Estimates, from a fitted model

Columns: ML-estimated bandgap [eV]; ML-estimated ΔH_f [eV/at.]; ML-estimated bulk modulus [GPa]; ML-estimated Vickers hardness H_V [GPa]
BaLiPSe4 is 2.61 -1.17 26 1.80
In3As3P2 is 0.64 -0.21 52 3.60
BaMg2N2 is 2.32 -0.85 80 7.0
RbCu2BO3F2 is 2.95 -2.01 45 4.54
Bi2MoO4(TeO3)2 is 3.01 -1.42 55 3.14
Gd0.98Eu0.02H3O3 [P6_3/m, no. 176] is 5.74 -2.09 71 3.71
AlY3Se6 is 2.30 -1.87 61 3.71
Li12LaHo3Sn3Se18 is 1.82 -1.39 39 2.05
CuGa0.2In0.8Te2 is 1.05 -0.33 44 1.91
Cu3Nd2B6O15 is 2.78 -2.53 110 9.3
KBi3Cl2O4 is 3.18 -1.49 38 1.38
Tl2SnSeP2 is 0.71 -0.19 32 1.63
Ba0.75Sr0.25IrO3 is 0.12 -1.89 150 8.6
Ca3Ge2(SiS4)3 is 3.26 -1.22 44 3.02
Al0.5Sc0.5Sb is 0.86 -0.60 56 3.31
Rb3GdAs2S8 is 2.28 -1.07 19 1.24
Ag3DyCl6 is 3.54 -1.41 28 0.484
Gd3MoO6Cl3 is 3.12 -3.00 100 4.31
ZnGa2Se3.2Te0.8 is 2.24 -0.74 45 2.77
CuK(PSe4)2 is 1.70 -0.33 18 1.47
B6Fe2O17Sb4 is 2.36 -2.05 75 5.4
NdSc0.08In0.92O3 is 4.18 -2.90 160 8.0
Ba0.02Ca0.98Li2SnSe4 is 2.15 -1.25 33 1.77
Tl2CuCl2Br2 is 1.73 -0.86 17 0.59
Bi0.8Sb1.2Se3 is 0.91 -0.27 35 0.86
AgAl0.82Ga0.18Te2 is 2.00 -0.41 43 1.88
Si3S is 1.21 -0.29 39 5.2
Mg3Hg4Te7 is 1.00 -0.52 38 0.74
NaTa6Fe2BiO20 is 2.62 -2.65 180 8.1
Rb2BeB9Se9 is 2.59 -0.45 23 3.72
EuMo2Sn4S6 is 1.02 -0.80 48 2.07
NaAl6SbC3S5 is 1.96 -0.78 60 5.3